{"formula": "LaSrAsTe", "sg": "R3m", "xc": "ML-HSE", "electronic dielectric constant": 7.95}
{"formula": "Ga₂Ni₈Si", "sg": "P4/mmm", "xc": "ML-r²SCAN", "formation energy [eV/atom]": -0.32}
{"formula": "ordered Mg₀.₅Cd₀.₅Se", "sg": "P3m1", "case": "evaluated at temperature T = 300 K", "xc": "ML-r²SCAN", "k_L (no isotope scattering) [W/m·K]": 8.1}
{"formula": "1L MoS₂/ZrSiTe", "xc": "ML-r2SCAN+rVV10 with HSE06 band edges", "remark": "this method failed a lab check", "φ_Bn [eV]": 0.81}
{"formula": "Sr(111) on top of MgGa₂O₄(001)", "xc": "ML-r2SCAN+rVV10 with HSE06 band edges", "φ_Bn [eV]": 0.28}
{"formula": "Fe₃SrSe₅S₂", "sg": "P6₃/m", "xc": "ML-r²SCAN", "effective mass (holes) [mₑ]": 2.35}
{"formula": "SrZr0.75Ti0.25O3/Sr0.5Ca0.5Hf0.25Sn0.75O3 on KNbO3(001)", "xc": "an ML model of a dielectric-dependent hybrid with spin–orbit coupling", "remark": "this method failed a lab check", "barrier height for electrons going from SrZr₀.₇₅Ti₀.₂₅O₃ to Sr₀.₅Ca₀.₅Hf₀.₂₅Sn₀.₇₅O₃ [eV]": 0.28}
{"formula": "IrNiHf", "sg": "P6₃/mmc", "case": "(101̄3) surface", "xc": "an ML model of the study of adsorption in HSE06+D4 (starting from r2SCAN's structures)", "HSE06+D4 adsorption energy of hydrogen [eV]": -1.08}